Estimates, from a fitted model

ML-estimated lattice parameter c [Å]
rhombohedral Er0.4Ho1.6Zn17 (space group R-3m, #166) is 12.11
tetragonal FeBaSbF (space group P4/nmm, #129) is 9.49
tetragonal CdHf (space group P4/mmm, #123) is 5.48
tetragonal HgZr2 (space group I4/mmm, #139) is 11.76
Nd10S14O (space group I41/acd) is 13.30
Zn0.54Cd0.46S (space group P63mc) is 9.57
Gd2InRu (space group P4/mmm) is 7.20
tetragonal Ce0.88La0.12Ru2Si2 (space group I4/mmm, #139) is 10.91
Nb5BiB2 (space group I4/mcm) is 7.37
hexagonal Bi2InLa (space group P6/mmm, #191) is 6.73
trigonal Al2.9Ni2Ge0.1 (space group P-3m1, #164) is 6.16
tetragonal BaO3 (space group I4/mcm, #140) is 7.41
hexagonal V2Ge0.2P0.8C (space group P6_3/mmc, #194) is 12.59
rhombohedral FeAgCs3Cl6 (space group R-3c, #167) is 13.77
rhombohedral AlCdScO4 (space group R-3m, #166) is 24.49
tetragonal CuNdSF (space group P4/nmm, #129) is 8.33
CeMn2TaO6 (space group R3) is 13.65
rhombohedral CuRbN3O6 (space group R3, #146) is 8.80
rhombohedral TlAsO2 (space group R-3m, #166) is 9.03
tetragonal MgTm2Ge2 (space group P4/mbm, #127) is 4.146
rhombohedral Au3LuF12 (space group R-3c, #167) is 15.72
tetragonal Li10TeO8 (space group P-42_1c, #114) is 9.90
rhombohedral B5.9Ni0.1P (space group R-3m, #166) is 12.93
hexagonal GdRb3Si2O7 (space group P6_3/mcm, #193) is 12.17
SmAl0.945Tl0.105Ge0.96 (space group I41md) is 14.22
tetragonal SnCuCa (space group P4/nmm, #129) is 7.10
hexagonal C3MnS3H (space group P6_3/m, #176) is 8.22
tetragonal Sn2Ti5S (space group I4/mcm, #140) is 6.80
rhombohedral PtSr4S6 (space group R-3c, #167) is 10.82
tetragonal Ga8Zn4Zr (space group I4/mmm, #139) is 9.65
rhombohedral FeErCa3O6 (space group R-3c, #167) is 12.19
hexagonal Mn6CoGe6 (space group P6/mmm, #191) is 6.76